{"compound": "Sr2SiTe2S2", "space_group": "P21/m", "method": "ML-r2SCAN+rVV10 shifted to the HSE06 gap", "optical anisotropy Δn (589 nm)": 0.233}
{"compound": "MoTaO4", "space_group": "C2/m, No. 12", "method": "ML-r2SCAN+U shifted to the HSE06 gap", "optical anisotropy Δn (589 nm)": 0.36}
{"compound": "Na2AcPuO6", "space_group": "P2_1/c, No. 14", "method": "ML-r2SCAN+U shifted to the HSE06 gap", "optical anisotropy Δn (589 nm)": 0.0140}
{"compound": "RbRuWCl2O4", "space_group": "C2/m, No. 12", "method": "ML-r2SCAN+rVV10 shifted to the HSE06 gap", "optical anisotropy Δn (589 nm)": 0.44}
{"compound": "Ca2CdS2Cl2", "space_group": "C2/m", "method": "ML-r2SCAN shifted to the HSE06 gap", "optical anisotropy Δn (589 nm)": 0.075}
{"compound": "FeCoSn2F14", "space_group": "P-1, No. 2", "method": "ML-r2SCAN+U+rVV10 shifted to the HSE06 gap", "optical anisotropy Δn (589 nm)": 0.036}
{"compound": "HgMgS2", "space_group": "Fdd2", "method": "ML-r2SCAN+rVV10 shifted to the HSE06 gap", "optical anisotropy Δn (589 nm)": 0.049}
{"compound": "BaFe3Cr3IrO12", "space_group": "P2/c", "method": "ML-r2SCAN+U shifted to the HSE06 gap", "optical anisotropy Δn (589 nm)": 0.31}
{"compound": "ScAsO3", "space_group": "C2/c, No. 15", "method": "ML-r2SCAN shifted to the HSE06 gap", "optical anisotropy Δn (589 nm)": 0.092}
{"compound": "Fr2Rb3IO6", "space_group": "C2/m, No. 12", "method": "ML-r2SCAN shifted to the HSE06 gap", "optical anisotropy Δn (589 nm)": 0.0240}
{"compound": "C5H6N2O4", "space_group": "P-1, No. 2", "method": "ML-r2SCAN+rVV10 shifted to the HSE06 gap", "optical anisotropy Δn (589 nm)": 0.40}
{"compound": "La6Sc3RhBr4O13", "space_group": "C2/m, No. 12", "method": "ML-r2SCAN shifted to the HSE06 gap + SOC", "optical anisotropy Δn (589 nm)": 0.084}
{"compound": "Rb3Sr2Br2F5", "space_group": "I4/mmm, No. 139", "method": "ML-r2SCAN shifted to the HSE06 gap", "optical anisotropy Δn (589 nm)": 0.0136}
{"compound": "Na3Fe8Ag3I4Br24", "space_group": "P-1", "method": "ML-r2SCAN+U+rVV10 shifted to the HSE06 gap", "optical anisotropy Δn (589 nm)": 0.29}
{"compound": "Na2TeF6", "space_group": "R-3, No. 148", "method": "ML-r2SCAN+rVV10 shifted to the HSE06 gap", "optical anisotropy Δn (589 nm)": 0.0142}
{"compound": "HgZnSe2", "space_group": "Pmn2_1, No. 31", "method": "ML-r2SCAN+rVV10 shifted to the HSE06 gap", "optical anisotropy Δn (589 nm)": 0.165}